Provenance: each value below was estimated by a machine-learned model emulating the named method, and none was calculated or measured. Some random noise has been added.

For Tl(0001) in contact with SiO2(001) (α-cristobalite structure) across an interface containing 6.7 B atoms per square nanometre (remark: not checked against measurements), the surrogate r2SCAN relaxed separation work is 0.20 J/m².
Property: pairwise binding energy; system: a pair of adjacent defects in GaN comprising Pd substituting for Ga and a single Ru atom replacing Ga (remark: all defects neutral); surrogate HSE06 value: about 1.8 eV.
Next is the 1NN complex of an interstitial C atom with Pt at an interstitial site in bulk hexagonal BN, where surrogate HSE06 puts the binding energy (cost of moving the two defects far apart, all species neutral) at 4.7 eV.
For the Cu-on-Zr substitution and interstitial H in adjacent positions in the zircon, ZrSiO4 lattice, the neutral binding energy (referenced to the two isolated neutral defects, positive if pairing is favoured) at the surrogate HSE06 level of theory is 5.1 eV.
If you need the work of separation after relaxation for Ta(110)/BaO-ended BaTiO3(001) (cubic perovskite structure) with Mg at 1.08 monolayer coverage between film and substrate (remark: this method failed a lab check: a work of adhesion's change between two substrates), surrogate r2SCAN+rVV10 gives 1.0 J/m2.
For Ag(001) on ζ-Fe2N-type W2C(111) with an amount of F equivalent to 1.17 ML trapped beneath the film (remark: this method has passed no lab check, and failed one on pairs that react), the interfacial work of separation (both surfaces relaxed, impurity retained by the one that binds it more strongly) expected from surrogate r2SCAN+rVV10 is 1.42 J/m².
In the surrogate r2SCAN description of the Co_i defect sitting between the Zr5Ge3 film and the Si(110) surface (remark: an idealized interface), the segregation energy (final minus initial energy as the dopant leaves the semiconductor interior for the best interface site) is -1.96 eV.
Note on one Pd atom in an interstitial position at the plane of contact between NiP3 and Si(110) (remark: an idealized interface): segregation energy per dopant atom with surrogate r2SCAN is about -1.55 eV.
For Mg occupying one Si site at the junction of V5Si3 and SiGe(001) (remark: an idealized interface), we find the surrogate r2SCAN interface segregation energy to be -1.4 eV.
At the surrogate HSE06 level, the neutral-pair binding energy for a complex of O substituting for Sb and interstitial Fe at nearest-neighbour separation in zinc-blende GaSb is 1.3 eV.
The short answer is that the surrogate HSE06 defect-pair binding energy for a single Ba atom replacing Zr and one Sb atom in place of a host O atom side by side in Hf0.5Zr0.5O2 in hafnia's polar orthorhombic form, with Hf and Zr in alternate (001) planes (remark: all defects neutral) is about 3.1 eV.
This section concerns Si on the As sublattice as a nearest neighbour of the C_As substitutional defect in In0.5Ga0.5As, with In and Ga in alternate (001) planes (the real alloy is mostly random), whose pair dissociation energy (energy needed to split the neutral pair into isolated neutral defects) in surrogate HSE06 is about -0.13 eV.
The entry for the Al-on-Si substitution at the boundary between Si(111) and a film of ZrW2 (remark: an idealized interface) records the surrogate r2SCAN segregation energy (best interface site versus semiconductor bulk, negative values favour pile-up) as -1.23 eV.
Within the surrogate HSE06 approximation, the neutral-pair binding energy for the Hf vacancy as a nearest neighbour of Re occupying one Zr site in HfZrO4 takes the value 2.9 eV.
For a system consisting of K(110) on Hf-ended HfB2(0001) (aluminium diboride structure) with N at a coverage of 2.17 ML where the two meet (remark: this method has passed no lab check, and failed one on pairs that react), the surrogate r2SCAN+rVV10 interfacial work of separation is about 1.31 J/m2.
Based on surrogate r2SCAN, the impurity-modified work of separation for NiAl(110) on CrB-type VB(101) with Cr at a coverage of 1/2 ML between them (remark: not checked against measurements) is estimated at 3.5 J/m².
For the Pd-on-Ge substitution and an interstitial Ag atom on neighbouring sites in SiGe, the surrogate HSE06 binding energy (drop in energy from two distant neutral defects to one neutral pair) is about 1.5 eV.
Modelling a complex of substitutional C on the O site and a single Cl interstitial at nearest-neighbour separation in BeO (P63mc) with surrogate HSE06, one finds that the neutral binding energy (referenced to the two isolated neutral defects, positive if pairing is favoured) is about 3.9 eV.
